{"compound": "VMgP2O7", "space_group": "P-1", "method": "ML-r2SCAN+U", "longitudinal sound speed [km/s]": 7.4}
{"compound": "Sn3MgBa", "space_group": "I4mm", "method": "ML-DFT (r2SCAN)", "interband ε2 (1.25 eV)": 13}
{"compound": "TiFePt2Ir2Cu2", "space_group": "C2", "method": "ML-DFT (r2SCAN)", "interband ε2 (1 eV)": 43}
{"compound": "melt-quenched amorphous barium silicon zirconium oxide (Si/(Ba+Si+Zr) = 0.41, Zr/(Ba+Si+Zr) = 0.12)", "method": "ML-r2SCAN with HSE06's shift", "remark": "a learned potential made the glass; this method failed a lab check", "refractive index at 633 nm": 1.74}
{"compound": "BaK4Ge3O9", "space_group": "Pmn21", "method": "ML-r2SCAN shifted to the HSE06 gap", "refractive index at 589 nm (along c)": 1.7}
{"compound": "SnBa3Br8", "space_group": "I4/mmm", "method": "ML-r2SCAN + spin-orbit coupling", "r2SCAN gap with the coupling [eV]": 3.4}
{"compound": "Ni7Hf", "space_group": "Fm-3m", "method": "ML-DFT (r2SCAN)", "interband ε2 (1 eV)": 51}
{"compound": "ThScNiBi3N4", "space_group": "Pnc2", "method": "ML-DFT (LDA)", "volume [Å³/atom]": 18}
{"compound": "CaY3Ti4O12", "space_group": "P1", "method": "ML-DFT (r2SCAN)", "longitudinal sound speed [km/s]": 7.7}
{"compound": "Ga2AgMgCa", "space_group": "Imm2", "method": "ML-DFT (r2SCAN)", "interband ε2 (1.5 eV)": 16}
{"compound": "Ga2CoRu", "space_group": "P4/mmm", "method": "ML-DFT (r2SCAN)", "elastic constant (C13) [GPa]": 134}
{"compound": "Sr3GeAs4", "space_group": "Pnma", "system": "(100) surface", "method": "ML-r2SCAN+rVV10", "predicted gap at face [eV]": 0.6}
{"compound": "MgSr2PAs", "space_group": "Cmc21", "method": "ML-r2SCAN+rVV10 and r2SCAN", "largest longitudinal g [mV m/N]": 70}
{"compound": "BaMgOTe", "space_group": "Pnma", "method": "ML-r2SCAN+rVV10", "Young's modulus [GPa]": 59}
{"compound": "Fe3H4", "space_group": "C2/m", "method": "ML-DFT (r2SCAN)", "resistivity times mean free path along worst axis [×10⁻¹⁶ Ω m²]": 20}
{"compound": "In2Ga6Mg", "space_group": "C2/c", "method": "ML-DFT (r2SCAN)", "rms Fermi velocity [×10⁵ m/s]": 9}